| crystal | symmetry | theory | valence-band separation Ev1 − Ev2 within the VBM spin channel [eV] |
|---|---|---|---|
| Ca3Mo2O8(OH)2 | P21/c | ML-r²SCAN | 0.00 |
| AgMnGaSe3 | Cm | ML-r²SCAN+rVV10 | 0.25 |